Machine-learning estimates, not calculations

At the estimated r2SCAN+rVV10 level, tetragonal TiAl(001) covered by cubic V<sub>3</sub>Ge(111) shows a work of separation (WoS) of 4.28 J/m2.
According to estimated r2SCAN+rVV10, tetragonal Nb<sub>5</sub>Te<sub>4</sub>(110) covered by hexagonal Ru<sub>7</sub>B<sub>3</sub>(10-10) has a work of separation (WoS) of 2.4 J/m2.
At the estimated r2SCAN+rVV10 level, cubic BaF<sub>2</sub>(110) covered by hexagonal V<sub>2</sub>AlC(0001) (remark: this method failed a lab check: work of separation) shows a work of separation (WoS) of 0.61 J/m2.
According to estimated r2SCAN+rVV10, orthorhombic BaZnOS(110) covered by CsCl-type NdCd(110) (remark: this method failed a lab check: work of separation) has a work of separation (WoS) of 2.14 J/m2.
At the estimated r2SCAN+rVV10 level, Pm-3m MgAg(100) on Pm-3m LuPd(100) shows a work of separation (WoS) of 3.14 J/m2.
At the estimated r2SCAN+rVV10 level, trigonal SnS<sub>2</sub>(0001) covered by cubic FeNi<sub>3</sub>(100) (remark: this method failed a lab check: work of separation) shows a work of separation (WoS) of 2.78 J/m2.
According to estimated r2SCAN+rVV10, tetragonal MoO<sub>2</sub>(101) covered by hexagonal LaGa<sub>2</sub>(0001) has a work of separation (WoS) of 2.99 J/m2.
According to estimated r2SCAN+rVV10, hexagonal AuSn(10-11) covered by α-V<sub>3</sub>S(110) has a work of separation (WoS) of 2.11 J/m2.
At the estimated r2SCAN+rVV10 level, P63/mmc Ti2AlC(0001) on Pmmn Ag3Sn(100) shows a work of separation (WoS) of 3.57 J/m2.
At the estimated r2SCAN+rVV10 level, Fm-3m Al(111) on R-3c Zr3O(10-11) shows a work of separation (WoS) of 2.83 J/m2.
At the estimated r2SCAN+rVV10 level, orthorhombic Ag<sub>2</sub>GeS<sub>3</sub>(100) covered by fcc Rh(110) (remark: this method failed a lab check: work of separation) shows a work of separation (WoS) of 2.04 J/m2.
According to estimated r2SCAN+rVV10, cubic RbMnF<sub>3</sub>(100) covered by rhombohedral Ni<sub>3</sub>S<sub>2</sub>(10-11) (remark: this method failed a lab check: work of separation) has a work of separation (WoS) of 0.77 J/m2.
At the estimated r2SCAN+rVV10 level, tetragonal FePt(101) covered by tetragonal Nb<sub>4</sub>O<sub>5</sub>(100) shows a work of separation (WoS) of 3.57 J/m2.
At the estimated r2SCAN+rVV10 level, chalcopyrite AgAlTe<sub>2</sub>(110) covered by bcc Nb(110) (remark: this method failed a lab check: work of separation) shows a work of separation (WoS) of 2.09 J/m2.
According to estimated r2SCAN+rVV10, cubic SrMg(100) covered by cubic NbO(100) has a work of separation (WoS) of 2.48 J/m2.
According to estimated r2SCAN+rVV10, P4/mmm CuAu(001) on P-3m1 Ti2O(0001) has a work of separation (WoS) of 4.03 J/m2.
At the estimated r2SCAN+rVV10 level, orthorhombic CuSbS<sub>2</sub>(001) covered by rhombohedral Ba<sub>3</sub>Nb<sub>2</sub>O<sub>8</sub>(01-12) shows a work of separation (WoS) of 0.67 J/m2.
At the estimated r2SCAN+rVV10 level, NaCl-type NdTe(100) covered by WC-type ZrTe(11-20) shows a work of separation (WoS) of 1.03 J/m2.
According to estimated r2SCAN+rVV10, rock-salt LiF(100) covered by orthorhombic SrZrO<sub>3</sub>(010) has a work of separation (WoS) of 1.09 J/m2.
At the estimated r2SCAN+rVV10 level, tetragonal SrGa<sub>4</sub>(101) covered by hexagonal Mg(0001) shows a work of separation (WoS) of 1.38 J/m2.
According to estimated r2SCAN+rVV10, tetragonal Ca<sub>4</sub>As<sub>2</sub>O(101) covered by fcc Pt(110) (remark: this method failed a lab check: work of separation) has a work of separation (WoS) of 2.73 J/m2.
According to estimated r2SCAN+rVV10, Ga(010) on MgB2(10−11) (aluminium diboride structure) (remark: this method has passed no lab check, and failed one on pairs that react) has an interfacial cleavage energy of 2.04 J/m2.
At the estimated r2SCAN+rVV10 level, zircon-type ZrSiO<sub>4</sub>(110) covered by tetragonal TiGa<sub>3</sub>(101) (remark: this method failed a lab check: work of separation) shows a work of separation (WoS) of 1.17 J/m2.
At the estimated r2SCAN+rVV10 level, cubic LaRu<sub>2</sub>(110) covered by hexagonal TaSi<sub>2</sub>(10-10) shows a work of separation (WoS) of 4.62 J/m2.
According to estimated r2SCAN+rVV10, I4/mmm SrGa4(112) on Fm-3m YSb(100) has a work of separation (WoS) of 1.08 J/m2.
At the estimated r2SCAN+rVV10 level, Pm-3m NbRh3(111) on I-42m V3S(101) shows a work of separation (WoS) of 4.12 J/m2.
At the estimated r2SCAN+rVV10 level, cubic Ca(100) covered by monoclinic Ni<sub>3</sub>Sn<sub>4</sub>(001) shows a work of separation (WoS) of 1.84 J/m2.
At the estimated r2SCAN+rVV10 level, tetragonal Hf2Si (101) on tetragonal K2PtCl4 (111) (remark: this method failed a lab check: work of separation) shows a work of separation (WoS) of 2.11 J/m2.
According to estimated r2SCAN+rVV10, trigonal HfS<sub>2</sub>(0001) covered by 413 MAX phase AlTi<sub>4</sub>N<sub>3</sub>(0001) (remark: this method failed a lab check: work of separation) has a work of separation (WoS) of 2.38 J/m2.
At the estimated r2SCAN+rVV10 level, monoclinic TiS<sub>3</sub>(001) covered by tetragonal BaTiO<sub>3</sub>(110) shows a work of separation (WoS) of 0.33 J/m2.
At the estimated r2SCAN+rVV10 level, tetragonal Hf<sub>2</sub>Si(101) covered by bcc Mo(110) shows a work of separation (WoS) of 4.08 J/m2.
At the estimated r2SCAN+rVV10 level, monoclinic YTaO<sub>4</sub>(010) covered by cubic LaH<sub>2</sub>(111) (remark: this method failed a lab check: work of separation) shows a work of separation (WoS) of 1.25 J/m2.